# Surrogate-model predictions (not simulated directly)

HfGe2 on AlSb(110) by ML-r2SCAN => interface energy 0.9 J/m²
ScRu on Si (110), with Y segregated at the interface by ML-r²SCAN with HSE06 band edges (remark: this method failed a lab check) => electron barrier 0.4 eV
MnRh4Zn3 (Pmmm) by ML-r2SCAN => plasma frequency 4.4 eV
melt-quenched amorphous 78.8SrO–21.2B2O3 (mol%) by ML-r2SCAN (remark: a learned potential made the glass) => static dielectric constant 11
HfSiO4 with a PbTl metal gate by ML-r2SCAN (remark: a learned potential made the glass; this method failed a lab check) => effective work function 4.1 eV
SnGe2As3 (C2/m) by ML-r²SCAN+rVV10 => shear modulus 21 GPa
melt-quenched amorphous Sb27K11Se51S11 by ML-r²SCAN+rVV10 (remark: a learned potential made the glass) => density 4.7 g/cm³
OsAl6Si (100) surface (Pm-3) by ML-r2SCAN => surface energy 1.3 J/m²